Machine-learning estimates, not calculations

rutile SnO2 [P42/mnm], interstitial Mn next to interstitial Na by ML-DFT-HSE06 -> pair binding energy (Mn(i)^{×} + Na(i)^{•} ⇌ (Mn(i)–Na(i))^{•}, energy cost of separating the pair) 0.22 eV
corundum alumina, interstitial Ni diffusion, +3 charge state by ML-predicted DFT-HSE06 -> migration barrier 3.3 eV
zinc-blende Si0.5Ge0.5, H(Si)–Fe(i) center, an ordered alloy by ML-estimated DFT-HSE06 (remark: shallow levels aren't counted) -> acceptor ionization energy (0/-) 0.16 eV
monoclinic gallium oxide, H interstitial paired with a vanadium interstitial by estimated DFT-HSE06 (remark: shallow levels aren't counted) -> (4+/3+) defect level above the top of the valence band 1.64 eV
ordered Hf0.5Zr0.5O2 [Pc], Ge(Zr)–Mn(Hf) center, an ordered alloy by ML-DFT-HSE06 -> pair binding energy (Ge(Zr)^{×} + Mn(Hf)^{×} ⇌ (Ge(Zr)–Mn(Hf))^{×}, energy cost of separating the pair) 0.17 eV
wurtzite aluminum nitride [P63mc], Ba(Al)–C(N) center by estimated DFT-HSE06 (remark: shallow levels aren't counted) -> (2+/0) defect level above the top of the valence band 1.31 eV
2H-MoS2 [P63/mmc], Ba on Mo's site next to W on Mo's site by ML-estimated DFT-HSE06 -> pair binding energy (Ba(Mo)^{×} + W(Mo)^{×} ⇌ (Ba(Mo)–W(Mo))^{×}, energy cost of separating the pair) 0.15 eV
silicon-I, Cu(i)–Si(i) center by surrogate DFT-HSE06 (remark: shallow levels aren't counted) -> acceptor ionization energy (0/-) 0.95 eV
low quartz (silica), As(O)–F(i) center by surrogate DFT-HSE06 (remark: shallow levels aren't counted) -> (-/2-) defect level above the top of the valence band 5.33 eV
ZrSiO4 [I41/amd], Br migration by the interstitial mechanism, zircon-type, charge +1 by ML-DFT-HSE06 -> migration barrier 0.29 eV
2H-WS2 [P63/mmc], Lu on W's site next to Si on W's site by estimated DFT-HSE06 (remark: shallow levels aren't counted) -> (-/2-) defect level below the bottom of the conduction band 0.65 eV
MgO [Fm-3m], La on Mg's site next to a vacancy of O by ML-estimated DFT-HSE06 -> pair binding energy (La(Mg)^{•} + v(O)^{×} ⇌ (La(Mg)–v(O))^{•}, energy cost of separating the pair) 0.45 eV
wurtzite beryllium oxide, Br(O)–Si(Be) center by ML-DFT-HSE06 (remark: shallow levels aren't counted) -> (3+/+) defect level above the top of the valence band 5.15 eV
rhombohedral yttrium oxyfluoride, interstitial S diffusion, -2 charge state by ML-DFT-HSE06 -> migration barrier 1.54 eV
alpha-calcium fluoride, I(F)–Y(Ca) center by ML-predicted DFT-HSE06 -> pair binding energy (neutral defects, energy cost of separating the pair) 0.93 eV
monoclinic zirconia, Cl(O)–W(Zr) center by ML-DFT-HSE06 (remark: shallow levels aren't counted) -> (5+/3+) defect level above the top of the valence band 0.19 eV